Estimates from a network trained on simulations for real and hypothetical materials:

Compound; Space group; Method; Elastic stiffness constant C33 [GPa]
ScTi2Sb; Cmcm; ML-r2SCAN; 145
CdPd4O6; P4/mmm; ML-r2SCAN; 277
C7H9Cl4Hg2AlO; P-1, No. 2; ML-r2SCAN+rVV10; 22
Sr9Mn6Cl2O12F4; C2, No. 5; ML-r2SCAN+U; 136